Approximate values from a learned model for possibly hypothetical materials (not first-principles results)

crystal	space group	system	functional	result
V2AuN	P63/mmc	(10-12) surface	ML-RPBE	E_ads(O) from RPBE -1.88 eV
Co2GaV2 (011)	C2/m	-	an ML model of the study of adsorption in HSE06+D4 (starting from r²SCAN's structures)	E_ads of CO (HSE06+D4) -2.57 eV
WPd (013)	Pmma	-	an ML model of the study of adsorption in HSE06 (starting from r²SCAN's structures)	ΔE_Cl* (HSE06) -1.89 eV
Li2MgZn2O4	C2/c	(312) surface	an ML model of the study of adsorption in HSE06+D4 (starting from r²SCAN's structures)	ΔE_ads of H (HSE06-D4) 0.57 eV
Y3Zn12Pd13Rh4S (103)	Imma	-	ML-r2SCAN	r²SCAN adsorption energy of N -0.17 eV
MgNi2In3 (001)	Cmcm	-	ML-RPBE	E_ads of CO (RPBE) -1.38 eV
Sc4Sb3 (100)	C2/m	-	ML-RPBE	E_ads(H) from RPBE -0.65 eV
La4P3 (10-14)	R-3m	-	ML-RPBE	E_ads(O) from RPBE -2.77 eV
Mg (10-10)	P63/mmc	-	ML-r2SCAN	r²SCAN adsorption energy of N -0.65 eV
Hf3Te (100)	P4/nmm	-	an ML model of the study of adsorption in HSE06 (starting from r²SCAN's structures)	adsorption energy E_ads of OH calculated with the HSE06 hybrid functional -2.12 eV
NaZnAl2N3 (041)	Pbam	-	an ML model of the study of adsorption in HSE06 (starting from r²SCAN's structures)	ΔE_H* (HSE06) -0.67 eV
SrLaSn (0001)	P63/mmc	-	ML-RPBE	E_ads of OH (RPBE) -2.31 eV
Sc4Al2Te12Pb3	Cmcm	(131) surface	an ML model of the study of adsorption in HSE06 (starting from r²SCAN's structures)	ΔE_O* (HSE06) -0.08 eV
LaZn2Ga2Cu6Ni (102)	P42/mmc	-	ML-BEEF-vdW, on RPBE's structures	S adsorption energy (BEEF-vdW) -2.07 eV
Rh3PTe2 (10-10)	P63/mmc	-	ML-RPBE	E_ads(H) from RPBE -0.12 eV
Ba3PdGa2 (100)	C2/c	-	ML-RPBE	E_ads(H) from RPBE -0.41 eV